None of the values below was calculated or measured; each is a machine-learned estimate of what the named method would yield. Some random noise has been added.

Note on the Sc_i defect at the junction of Rh (fcc) and Ge(001) (remark: an idealized interface): interfacial segregation energy (energy at the preferred interface site, taking the semiconductor interior as zero) with estimated r2SCAN is about -3.6 eV.
What does estimated r2SCAN+rVV10 give for the relaxed separation energy per unit area of Cu(001)/α-MoB-type MoB(112) with F at 1/3 monolayer coverage between film and substrate (remark: this method has passed no lab check, and failed one on pairs that react)? about 1.7 J/m2.
The total association energy (energy released when the vacancy and all dopants come together, all species neutral) for the Bi3AlV complex in germanium, according to estimated HSE06, is 5.3 eV.
What does estimated HSE06 give for the binding energy (cost of moving the two defects far apart, all species neutral) of SiGe with Sn on the Si sublattice sitting right next to one S atom in an interstitial position? about 0.3 eV.
We consider the Re-on-Si substitution next to the Pd_i defect in SiGe (F-43m) (remark: all defects neutral), for which the estimated HSE06 defect-pair binding energy is 1.5 eV.
When Al2O3 (R-3c) containing the S interstitial and the Mo_Al substitutional defect as nearest neighbours is treated with estimated HSE06, the binding energy (separated minus paired, all defects neutral) is 2.8 eV.
Based on estimated HSE06, the pair binding energy (neutral charge states, negative if unbound) for the nearest-neighbour configuration of a single Zn interstitial and Bi occupying one Si site in silicon is estimated at 0.0 eV.
Question: For the Ag(111)-on-Ti-ended Ti2AlC(0001) (211 MAX structure) interface carrying 9.3 atoms/nm² of O (remark: this method has passed no lab check, and failed one on pairs that react), what is the relaxed separation energy per unit area in estimated r2SCAN+rVV10? Answer: about 0.96 J/m2.
For Bi substituting for Si at the amorphous Nb2O5/Si(001) interface (remark: an idealized interface; a learned potential made the glass), the interface segregation energy (lowest-energy interface site minus semiconductor bulk site) at the estimated r2SCAN level of theory is -0.4 eV.
Note on the Ag (fcc)/Ge(110) interface with B at an interstitial site (remark: an idealized interface): segregation energy (minimum dopant energy over interface sites minus its energy within the semiconductor) with estimated r2SCAN is -2.4 eV.
When the F interstitial at the junction of ZrB12 and Si(110) (remark: an idealized interface) is treated with estimated r2SCAN, the interface segregation energy (lowest-energy interface site minus semiconductor bulk site) is about -0.9 eV.
The table lists the estimated r2SCAN work of separation (relaxed, with the impurity staying on whichever surface gives the lower energy) for rock salt-type TiC(001) coated with Ag(001), with Cr at 2.7 atoms per nm² at the boundary (remark: not checked against measurements) as 1.2 J/m².
The binding energy that estimated HSE06 assigns to the nearest-neighbour configuration of an interstitial Au atom and Ga occupying one Ge site in Ge (Fd-3m) (remark: all defects neutral) is 0.86 eV.
The estimated r2SCAN relaxed adhesion energy (work per area to split the interface, minimized over which surface keeps the impurity) for a film of Co(0001) on Ta2O5(100) (B-type pentoxide structure) with 7.5e14 S atoms per square centimetre at the interface (remark: not checked against measurements) is 0.0 J/m2.
We report the estimated r2SCAN segregation energy (final minus initial energy as the dopant leaves the semiconductor interior for the best interface site) for the ScNi2Ga/Si(001) interface with a single Fe interstitial (remark: an idealized interface) as -2.07 eV.
